Machine-learning estimates, not calculations

According to ML-HSE06, the Mo_Al-Mo_Al complex in corundum (Al2O3) has a binding energy (Fermi level at the conduction band's bottom) of 0.46 eV.
At the ML-HSE06 level, C on Zr's site next to Ti on Hf's site in Hf0.5Zr0.5O2 in hafnia's polar orthorhombic form, with Hf and Zr in alternate (001) planes shows a E_B (neutral) of 0.57 eV.